Estimated by a model fitted to DFT

With ML-predicted HSE06 hybrid DFT, we obtain for the Br_O–Si_In complex in bixbyite In2O3 (Ia-3) a binding energy (positive if bound) for neutral pair from neutral constituents of 0.06 eV. Calculations on the In_Si–N_i complex in Si with surrogate HSE06 hybrid DFT yield a binding energy (positive if bound) for In_Si[−] + N_i[+] → (In_Si–N_i)[0] of 1.09 eV. With estimated HSE06 hybrid DFT, we obtain for the Be_Hf–La_Hf complex in baddeleyite-type HfO2 a binding energy (positive if bound) for Be_Hf[2−] + La_Hf[−] → (Be_Hf–La_Hf)[3−] of 0.28 eV. Calculations on the La_Al–Te_N complex in AlN with ML-HSE06 hybrid DFT yield a binding energy (positive if bound) for La_Al[0] + Te_N[0] → (La_Al–Te_N)[0] of 0.6 eV. With ML-estimated HSE06 hybrid DFT, we obtain for the Ga_B–W_B complex in cubic BAs a binding energy (positive if bound) for Ga_B[0] + W_B[2+] → (Ga_B–W_B)[2+] of 0.05 eV. With ML-estimated HSE06 hybrid DFT, we obtain for the Ta_Hf–W_Hf complex in ordered Hf0.5Zr0.5O2 (Pc) (atomically ordered alloy) a binding energy (positive if bound) for Ta_Hf[+] + W_Hf[2+] → (Ta_Hf–W_Hf)[3+] of 0.02 eV. Calculations on the N_O–Se_O complex in A-type La2O3 with ML-HSE06 hybrid DFT yield a binding energy (positive if bound) for neutral pair from neutral constituents of 0.36 eV. Calculations on the As_O–Ti_Si complex in zircon-type HfSiO4 with ML-HSE06 hybrid DFT yield a binding energy (positive if bound) for As_O[3+] + Ti_Si[0] → (As_O–Ti_Si)[3+] of 1.53 eV. Calculations on the Mo_Zn–V_Zn complex in ZnO with surrogate HSE06 hybrid DFT yield a binding energy (positive if bound) for Mo_Zn[2+] + V_Zn[−] → (Mo_Zn–V_Zn)[+] of 2.56 eV. With ML-predicted HSE06 hybrid DFT, we obtain for the Ge_Si–Na_Si complex in 4H-SiC a binding energy (positive if bound) for Ge_Si[0] + Na_Si[+] → (Ge_Si–Na_Si)[+] of -0.01 eV. With ML-estimated HSE06 hybrid DFT, we obtain for the Hf_Ga–Sn_Ga complex in GaN a binding energy (positive if bound) for Hf_Ga[+] + Sn_Ga[+] + e⁻ → (Hf_Ga–Sn_Ga)[+] of -0.33 eV. Calculations on Na on Ga's site next to a vacancy of Ga in β-Ga2O3 (C2/m) with surrogate HSE06 hybrid DFT yield a binding energy (positive if bound) for Na_Ga[0] + V_Ga[+] → (Na_Ga–V_Ga)[+] of 2 eV. With ML-estimated HSE06 hybrid DFT, we obtain for the In_Al–Nb_Al complex in rhombohedral LaAlO3 (R-3c) a binding energy (positive if bound) for Fermi energy at the valence band edge of -0.1 eV. With ML-HSE06 hybrid DFT, we obtain for the N_As–Re_Ga complex in GaAs a binding energy (positive if bound) for neutral pair from neutral constituents of 0.35 eV. Calculations on interstitial O next to interstitial O in 2H-WS2 (P63/mmc) with ML-estimated HSE06 hybrid DFT yield a binding energy (positive if bound) for neutral pair from neutral constituents of 0.57 eV. With ML-predicted HSE06 hybrid DFT, we obtain for the N_O–Te_O complex in MgO a binding energy (positive if bound) for Fermi energy at mid-gap of 0.16 eV. With ML-estimated HSE06 hybrid DFT, we obtain for N on As's site next to interstitial Mn in zinc-blende AlAs (F-43m) a binding energy (positive if bound) for N_As[0] + Mn_i[+] → (N_As–Mn_i)[+] of 0.36 eV. With surrogate HSE06 hybrid DFT, we obtain for the Be_O–C_O complex in wurtzite BeO a binding energy (positive if bound) for Be_O[4−] + C_O[2−] → (Be_O–C_O)[6−] of -2.27 eV. With ML-estimated HSE06 hybrid DFT, we obtain for the Cl_O–V_O complex in Si2N2O (Cmc2_1) a binding energy (positive if bound) for Cl_O[−] + V_O[2−] → (Cl_O–V_O)[3−] of -0.22 eV. Calculations on the Be_Ti–Mg_Sr complex in tetragonal SrTiO3 (I4/mcm) with ML-predicted HSE06 hybrid DFT yield a binding energy (positive if bound) for Be_Ti[0] + Mg_Sr[0] + h⁺ → (Be_Ti–Mg_Sr)[+] of 0.37 eV. With ML-estimated HSE06 hybrid DFT, we obtain for the Sn_Si–Sn_Si complex in alpha-quartz SiO2 a binding energy (positive if bound) for Sn_Si[0] + Sn_Si[0] + h⁺ → (Sn_Si–Sn_Si)[+] of -0.09 eV. With ML-estimated HSE06 hybrid DFT, we obtain for Ge on In's site next to O on P's site in zinc-blende InP (F-43m) a binding energy (positive if bound) for neutral pair from neutral constituents of 0.91 eV. Calculations on the Mn_Zr–Sr_Zr complex in m-ZrO2 with ML-predicted HSE06 hybrid DFT yield a binding energy (positive if bound) for Fermi energy at the conduction band edge of -0.64 eV. Calculations on the Al_Si–O_i complex in β-Si3N4 (P6_3/m) with surrogate HSE06 hybrid DFT yield a binding energy (positive if bound) for Al_Si[0] + O_i[0] → (Al_Si–O_i)[0] of 0.73 eV. With ML-estimated HSE06 hybrid DFT, we obtain for Fe on Ge's site next to In on Ge's site in α-quartz GeO2 (P3121) a binding energy (positive if bound) for Fe_Ge[−] + In_Ge[−] → (Fe_Ge–In_Ge)[2−] of -0.73 eV. Calculations on the S_O–V_Sn complex in α-SnO (P4/nmm) with ML-HSE06 hybrid DFT yield a binding energy (positive if bound) for S_O[0] + V_Sn[2−] + 2 h⁺ → (S_O–V_Sn)[0] of 1.48 eV. Calculations on the Se_O–Ti_Al complex in sapphire (Al2O3) with estimated HSE06 hybrid DFT yield a binding energy (positive if bound) for Se_O[2+] + Ti_Al[+] → (Se_O–Ti_Al)[3+] of -0.54 eV. With ML-predicted HSE06 hybrid DFT, we obtain for the B_Ca–Cl_F complex in fluorite CaF2 a binding energy (positive if bound) for neutral pair from neutral constituents of 1.34 eV. Calculations on Ga on B's site next to interstitial Co in h-BN (P63/mmc) with surrogate HSE06 hybrid DFT yield a binding energy (positive if bound) for neutral pair from neutral constituents of 1.96 eV. Calculations on the Ge_Ga–Y_Zn complex in InGaZnO4 (P2/m) (atomically ordered alloy) with estimated HSE06 hybrid DFT yield a binding energy (positive if bound) for Ge_Ga[+] + Y_Zn[+] → (Ge_Ga–Y_Zn)[2+] of -0.25 eV. Calculations on the Cr_i–Li_i complex in CdTe with surrogate HSE06 hybrid DFT yield a binding energy (positive if bound) for Cr_i[2+] + Li_i[+] → (Cr_i–Li_i)[3+] of -0.48 eV. With surrogate HSE06 hybrid DFT, we obtain for the B_Sn–V_O complex in tetragonal rutile SnO2 a binding energy (positive if bound) for Fermi energy at the conduction band edge of 1.4 eV.